Estimated by a model fitted to DFT

At the ML-estimated HSE06 level, the Li_Mo-Mn_i pair in molybdenite (MoS2) (space group P63/mmc) shows a fixed-charge binding energy (q = +1) of 2.16 eV.

At the surrogate HSE06 level, substitutional Ba on the Mg sublattice paired with Li in place of one Mg atom in B1 MgO shows a stabilization energy of the pair in Ba_Mg(+2) + Li_Mg(0) → Ba_Mg–Li_Mg(+2) of 1.08 eV.

According to ML-HSE06, the Mg_B-Sn_B complex in h-BN (space group P63/mmc) has a neutral-state association energy of 3.18 eV.

At the ML-HSE06 level, C on Hf's site next to I on O's site in monoclinic HfO2 (space group P21/c) shows a binding energy for C_Hf(0) + I_O(+1) → C_Hf–I_O(+1) of 2.67 eV.